Compound; Space group; Functional; Drude plasma frequency [eV]
Pd4AuCd; C2/m; ML-r2SCAN; 5.31